Surrogate-model predictions

Task: estimate the ML-estimated r²SCAN+rVV10 result for monoclinic Cu6Sn5(100)/cubic YAg(110).
Answer: work of separation 2.4 J/m²